# Output of a DFT surrogate for materials that may not exist (not simulated directly)

With ML-r²SCAN, we obtain for a neutral vacant nitrogen site in Ca₂InSbN (space group P4/mmm) (N-rich) a formation energy of 1.21 eV.

With ML-r²SCAN, we obtain for a neutral Pt vacancy in Ti3Pt3Al2 (space group P63/mcm) (Pt-rich) a formation energy of 3.07 eV.

With ML-r²SCAN, we obtain for a neutral vacant molybdenum site in GeMoO₅ (space group Pnma) (Mo-rich) a formation energy of 12.41 eV.

With ML-r²SCAN, we obtain for a neutral vacant nitrogen site in Ca₂CoCuN (space group P4/mmm) (N-rich) a formation energy of 3.51 eV.